# Predictions of a model fitted to DFT for real and hypothetical materials

At the ML-r²SCAN+rVV10 level, AuIn3Te5 [P1] shows an isotopically pure average lattice thermal conductivity at 300 K (r2SCAN, BTE) of 0.48 W/mK.

At the ML-DFT-r2SCAN level, Zn3(BN3)F3 [P6_3/m] (absolute temperature 300 K) shows a phonon thermal conductivity of the isotopically pure crystal of 3.4 W/mK.

According to ML-DFT-r2SCAN, Y2MoO6 [C2/c] (absolute temperature 300 K) has a phonon thermal conductivity of the isotopically pure crystal of 2.87 W/mK.

At the ML-r²SCAN+rVV10 level, Ca6Al4Ga2O15 [P-3m1] (absolute temperature 300 K) shows a phonon thermal conductivity of the isotopically pure crystal of 3.5 W/mK.